Estimates from a network trained on simulations for materials that may not exist (not first-principles results):

Calculations on trigonal LaCu5O4 (P-3m1, no. 164) with ML-r2SCAN yield a volume of 14.7 Å³/atom. With ML-r2SCAN, we obtain for hexagonal BaK2 (P6_3/mmc, no. 194) a states at Fermi level with spin-orbit coupling of 0.76 per eV per atom. With ML-r2SCAN, we obtain for orthorhombic HoZn (Cmcm, no. 63) a lowest plasma frequency of 3.06 eV. Calculations on monoclinic Ag2V4O11 (silver vanadium oxide) (Cc, no. 9) with ML-r2SCAN yield a largest shear thickness coupling k2 of 14.4 %.